Estimates, from a fitted model

For each compound: ML-estimated atomic volume Ω [Å³ per atom]; ML-estimated Debye temperature [K]
TcHg2I6 (P21/c) = 36.6 98
Ag2H4C6IN5 = 14.02 180
BiSAs = 24.8 200
Pt0.08Au0.92 = 16.70 170
ordered Cs2.5Li1.5Sn9 = 34.6 150
CsClSe4 = 32.7 130
Tl0.95Ag0.05Te (I4/mcm) = 32.7 120
KRb2FeO3 = 19.39 250
ReBTe3 = 24.2 200
Y0.16Yb0.84PO4 = 11.83 500
Si3H14C6N2O6 = 10.02 350
Ca5AlBe4Sb7 = 24.4 280
OH5C3Si2Cl3 = 16.11 210
La3Sn2S8Br = 24.3 250
YInPd2 = 19.04 240
KFeP4O12 = 13.35 450
KCaFe2F9 = 14.17 370
VFe2Ge = 11.76 470
CdFe3C = 11.83 400
Nd2Mn3Cu9Ge7 = 15.37 330
CeInPt2 = 21.2 190
Be2GeSe5 = 21.2 300
CeEuI4 = 39.2 130
KZr2Ga5O12 = 12.32 490
N6Ni = 12.92 340
H4O10P2PbY2 = 11.18 390
MgSnAu0.8Pt0.2 (F-43m) = 21.6 240
TaSi2Sn = 17.70 320
K2FeC5ON6 = 17.96 260
Na2FeH2OF5 = 11.60 380
CsRb3PbS4 = 35.4 140
Rb2LiTb2VO7 = 15.33 340